# Learned estimates of DFT results for known or invented materials (not calculations)

According to ML-r2SCAN+U, CoHf$_{2}$O$_{5}$ (Cc) has a hole mass of 12.3 m_e.

According to ML-r2SCAN, Na$_{3}$Mg$_{2}$NiF$_{9}$ (P-3m1) has a hole mass of 14.1 m_e.

At the ML-r2SCAN level, BaZnGaF$_{7}$ (P2$_{1}$/c) shows a hole mass of 17.1 m_e.

At the ML-r2SCAN+rVV10 level, Pt(SO$_{4}$)$_{2}$ (P2$_{1}$/c) shows a hole mass of 7.7 m_e.

According to ML-r2SCAN, Mg$_{12}$Si$_{2}$GeN$_{12}$ (P-1) has a hole mass of 3.5 m_e.

At the ML-r2SCAN+rVV10 level, CsRbFr$_{2}$OCl$_{2}$ (P-1) shows a hole mass of 3.6 m_e.

According to ML-r2SCAN, Fe$_{2}$ZnTiO$_{6}$ (I4mm) has a hole mass of 1.92 m_e.

At the ML-r2SCAN+rVV10 level, LiKHgS$_{2}$ (C2/m) shows a hole mass of 1.17 m_e.

At the ML-HSE06 with spin-orbit coupling where it matters, averaged at 300 K, over all directions level, ZnBaSi$_{2}$N$_{4}$ (I-4) shows a mean hole mass in HSE06 of 1.36 mₑ.

At the ML-r2SCAN+rVV10 level, Ca$_{4}$Hg$_{7}$Bi$_{8}$At$_{7}$I$_{5}$ (P1) shows a hole mass of 0.90 m_e.

According to ML-r2SCAN, layered perovskite Ca$_{2}$Nb$_{2}$O$_{7}$ (P2$_{1}$) has a hole mass of 6.2 m_e.

According to ML-r2SCAN+rVV10, Mg$_{3}$Hg$_{2}$Te$_{5}$Se (Fddd) has a hole mass of 0.73 m_e.

At the ML-r2SCAN+rVV10 level, KCa$_{3}$H$_{6}$N$_{4}$Cl (P2$_{1}$) shows a hole mass of 5.2 m_e.

At the ML-r2SCAN+U level, CrV(AsO$_{4}$)$_{2}$ (Pbca) shows a hole mass of 12.4 m_e.

At the ML-r2SCAN level, PbZr31O64 (P-42m) shows a hole mass of 3.8 m_e.

At the ML-r2SCAN level, ordered Ba$_{0.5}$Ca$_{0.5}$GaBF$_{8}$ (I-4m2) shows a hole mass of 21.1 m_e.

According to ML-r2SCAN+rVV10, ordered Ga$_{0.5}$Al$_{0.5}$Cl$_{3}$ (P-31m) has a hole mass of 3.7 m_e.

According to ML-r2SCAN, K$_{2}$Cr$_{2}$OsO$_{6}$ (C2/m) has a hole mass of 4.6 m_e.

At the ML-r2SCAN level, La$_{2}$ReO$_{5}$ (P4/n) shows a hole mass of 4.6 m_e.

According to ML-r2SCAN+rVV10, K$_{6}$Ti$_{3}$Cd$_{3}$Si$_{2}$S$_{16}$ (Fddd) has a hole mass of 2.67 m_e.

At the ML-r2SCAN level, Li$_{6}$CdCl$_{8}$ (Fm-3m) shows a hole mass of 2.11 m_e.

According to ML-r2SCAN+rVV10, ZnRhB$_{4}$C$_{16}$N$_{16}$ (I4mm) has a hole mass of 11.1 m_e.

According to ML-r2SCAN+rVV10, H$_{19}$S$_{4}$N$_{15}$F$_{2}$ (P2$_{1}$/m) has a hole mass of 9.6 m_e.

According to ML-r2SCAN+U, HfNiBr$_{3}$Cl$_{3}$ (Cc) has a hole mass of 3.6 m_e.

According to ML-r2SCAN, AlSiCN (Pmm2) has a hole mass of 0.62 m_e.

At the ML-r2SCAN, averaged at 300 K, over all directions level, CaGa$_{2}$B$_{2}$O$_{7}$ (Cmcm) shows a mean hole mass of 4.1 mₑ.

According to ML-r2SCAN, Ti$_{2}$B$_{2}$TeO$_{9}$ (P2$_{1}$) has a hole mass of 3.18 m_e.

At the ML-r2SCAN+rVV10 level, CaBr2 (P4/n) shows a hole mass of 2.49 m_e.

According to ML-r2SCAN+U, SnAl$_{2}$O$_{4}$ (P1) has a hole mass of 3.09 m_e.

According to ML-r2SCAN, BaSn2O5 (Cmcm) has a hole mass of 2.52 m_e.

At the ML-r2SCAN+U+rVV10 level, Tl$_{3}$VBr$_{6}$ (P2$_{1}$/c) shows a hole mass of 2.64 m_e.

According to ML-r2SCAN, NaSrPdH$_{3}$ (P6$_{3}$/mmc) has a hole mass of 0.81 m_e.